Output of a DFT surrogate for materials that may not exist:

ML-r2SCAN+rVV10 with HSE06 band edges gives the body-centered cubic Nb(100)/cubic CsCl(110) interface (remark: this method failed a lab check) an electron barrier of 1.38 eV.
ML-r2SCAN with HSE06 band edges gives the Al_Zn defect in zinc monoselenide (ZnSe) (space group F-43m, #216) (remark: further charges may be stable) a transition level above valence band (+1/0) of 2.40 eV.